{"compound": "a-Zr–Al–Ta–O (18.8 at.% Zr, 12.5 at.% Al, 3.5 at.% Ta and 65.2 at.% O)", "method": "ML-r2SCAN with HSE06's shift", "remark": "a learned potential made the glass; this method failed a lab check", "predicted Tauc gap energy ET [eV]": 5.12}
{"compound": "a-Ge–Ba–O (31 at.% Ge, 3.4 at.% Ba and 65.5 at.% O)", "method": "ML-r2SCAN with HSE06's shift", "remark": "a learned potential made the glass; this method failed a lab check", "predicted Tauc gap energy ET [eV]": 4.52}
{"compound": "a-SbTeSe (atomic ratio Sb:Te:Se = 12:71:17)", "method": "ML-r2SCAN with HSE06's shift", "remark": "a learned potential made the glass; this method failed a lab check", "predicted Tauc gap energy ET [eV]": 0.55}
{"compound": "a-Ta–Al–Zr–O (16 at.% Ta, 11.7 at.% Al, 4.9 at.% Zr and 67.4 at.% O)", "method": "ML-r2SCAN with HSE06's shift", "remark": "a learned potential made the glass; this method failed a lab check", "predicted Tauc gap energy ET [eV]": 4.87}
{"compound": "amorphous Sb50Ti29Bi18P3 oxide", "method": "ML-r2SCAN with HSE06's shift", "remark": "a learned potential made the glass; this method failed a lab check", "predicted Tauc gap energy ET [eV]": 3.73}
{"compound": "a-Mg–Nb–O (33.5 at.% Mg, 9.4 at.% Nb and 57.1 at.% O)", "method": "ML-r2SCAN with HSE06's shift", "remark": "a learned potential made the glass; this method failed a lab check", "predicted Tauc gap energy ET [eV]": 4.50}
{"compound": "a-Hf–La–Zr–O (18 at.% Hf, 12 at.% La, 5.3 at.% Zr and 64.7 at.% O)", "method": "ML-r2SCAN with HSE06's shift", "remark": "a learned potential made the glass; this method failed a lab check", "predicted Tauc gap energy ET [eV]": 5.38}
{"compound": "a-Si–Al–Ca–O (21.2 at.% Si, 8.9 at.% Al, 7.1 at.% Ca and 62.8 at.% O)", "method": "ML-r2SCAN with HSE06's shift", "remark": "a learned potential made the glass; this method failed a lab check", "predicted Tauc gap energy ET [eV]": 6.68}
{"compound": "amorphous Zr46Sb8Se27Ga19", "method": "ML-r2SCAN with HSE06's shift", "remark": "a learned potential made the glass; this method failed a lab check", "predicted Tauc gap energy ET [eV]": 2.24}
{"compound": "a-GeSiTeS (atomic ratio Ge:Si:Te:S = 46:7:39:8)", "method": "ML-r2SCAN with HSE06's shift", "remark": "a learned potential made the glass; this method failed a lab check", "predicted Tauc gap energy ET [eV]": 0.49}
{"compound": "a-GeBS (atomic ratio Ge:B:S = 20:3:77)", "method": "ML-r2SCAN with HSE06's shift", "remark": "a learned potential made the glass; this method failed a lab check", "predicted Tauc gap energy ET [eV]": 2.42}
{"compound": "a-Si–Zn–W–Ga–O (14.6 at.% Si, 12.5 at.% Zn, 6.4 at.% W, 2.1 at.% Ga and 64.3 at.% O)", "method": "ML-r2SCAN with HSE06's shift", "remark": "a learned potential made the glass; this method failed a lab check", "predicted Tauc gap energy ET [eV]": 4.54}
{"compound": "amorphous In21Ge38Se22Te19", "method": "ML-r2SCAN with HSE06's shift", "remark": "a learned potential made the glass; this method failed a lab check", "predicted Tauc gap energy ET [eV]": 0.37}
{"compound": "amorphous La56Zr21Hf20Si3 oxynitride with 16% N", "method": "ML-r2SCAN with HSE06's shift", "remark": "a learned potential made the glass; this method failed a lab check", "predicted Tauc gap energy ET [eV]": 3.77}
{"compound": "a-Sc–Ta–Hf–O (15.6 at.% Sc, 12.5 at.% Ta, 5.8 at.% Hf and 66.2 at.% O)", "method": "ML-r2SCAN with HSE06's shift", "remark": "a learned potential made the glass; this method failed a lab check", "predicted Tauc gap energy ET [eV]": 4.93}
{"compound": "a-Al–Hf–Zr–Si–O (11.3 at.% Al, 9.9 at.% Hf, 8.5 at.% Zr, 5.6 at.% Si and 64.8 at.% O)", "method": "ML-r2SCAN with HSE06's shift", "remark": "a learned potential made the glass; this method failed a lab check", "predicted Tauc gap energy ET [eV]": 5.53}
{"compound": "a-Si–Ge–Zr–O (17 at.% Si, 12.7 at.% Ge, 3.7 at.% Zr and 66.7 at.% O)", "method": "ML-r2SCAN with HSE06's shift", "remark": "a learned potential made the glass; this method failed a lab check", "predicted Tauc gap energy ET [eV]": 5.83}
{"compound": "amorphous Sr58B42 oxynitride with 11% N", "method": "ML-r2SCAN with HSE06's shift", "remark": "a learned potential made the glass; this method failed a lab check", "predicted Tauc gap energy ET [eV]": 4.69}
{"compound": "amorphous Sn19Se81", "method": "ML-r2SCAN with HSE06's shift", "remark": "a learned potential made the glass; this method failed a lab check", "predicted Tauc gap energy ET [eV]": 1.28}
{"compound": "amorphous Sn78B22 oxynitride with 66% N", "method": "ML-r2SCAN with HSE06's shift", "remark": "a learned potential made the glass; this method failed a lab check", "predicted Tauc gap energy ET [eV]": 1.82}
{"compound": "a-Ti–Al–Nb–Si–O (13.6 at.% Ti, 13.2 at.% Al, 4.5 at.% Nb, 3.5 at.% Si and 65.2 at.% O)", "method": "ML-r2SCAN with HSE06's shift", "remark": "a learned potential made the glass; this method failed a lab check", "predicted Tauc gap energy ET [eV]": 4.24}
{"compound": "a-Ge–Nb–O (22.2 at.% Ge, 9.5 at.% Nb and 68.3 at.% O)", "method": "ML-r2SCAN with HSE06's shift", "remark": "a learned potential made the glass; this method failed a lab check", "predicted Tauc gap energy ET [eV]": 4.78}
{"compound": "a-In–As–Se–S (8 at.% In, 36 at.% As, 32 at.% Se and 24 at.% S)", "method": "ML-r2SCAN with HSE06's shift", "remark": "a learned potential made the glass; this method failed a lab check", "predicted Tauc gap energy ET [eV]": 1.61}
{"compound": "a-GeTeSe (atomic ratio Ge:Te:Se = 47:30:23)", "method": "ML-r2SCAN with HSE06's shift", "remark": "a learned potential made the glass; this method failed a lab check", "predicted Tauc gap energy ET [eV]": 0.53}
{"compound": "amorphous Al66Si19B15 oxide", "method": "ML-r2SCAN with HSE06's shift", "remark": "a learned potential made the glass; this method failed a lab check", "predicted Tauc gap energy ET [eV]": 6.13}
{"compound": "amorphous Si49Al33Ni18 oxynitride with 27% N", "method": "ML-r2SCAN with HSE06's shift", "remark": "a learned potential made the glass; this method failed a lab check", "predicted Tauc gap energy ET [eV]": 4.36}
{"compound": "a-K–La–Zr–Al–O (17.4 at.% K, 16.9 at.% La, 5.9 at.% Zr, 5.5 at.% Al and 54.2 at.% O)", "method": "ML-r2SCAN with HSE06's shift", "remark": "a learned potential made the glass; this method failed a lab check", "predicted Tauc gap energy ET [eV]": 4.78}
{"compound": "a-Ta–Y–B–O (23.3 at.% Ta, 4 at.% Y, 3.4 at.% B and 69.3 at.% O)", "method": "ML-r2SCAN with HSE06's shift", "remark": "a learned potential made the glass; this method failed a lab check", "predicted Tauc gap energy ET [eV]": 4.75}
{"compound": "a-Ti–Nb–La–O (19.3 at.% Ti, 7 at.% Nb, 7 at.% La and 66.7 at.% O)", "method": "ML-r2SCAN with HSE06's shift", "remark": "a learned potential made the glass; this method failed a lab check", "predicted Tauc gap energy ET [eV]": 4.21}
{"compound": "amorphous Nb43Sr30Hf27 oxide", "method": "ML-r2SCAN with HSE06's shift", "remark": "a learned potential made the glass; this method failed a lab check", "predicted Tauc gap energy ET [eV]": 4.60}
{"compound": "amorphous Mg79Ge12Ta9 oxide", "method": "ML-r2SCAN with HSE06's shift", "remark": "a learned potential made the glass; this method failed a lab check", "predicted Tauc gap energy ET [eV]": 4.67}
{"compound": "a-GaGeAs (atomic ratio Ga:Ge:As = 39:31:30)", "method": "ML-r2SCAN with HSE06's shift", "remark": "a learned potential made the glass; this method failed a lab check", "predicted Tauc gap energy ET [eV]": 0.74}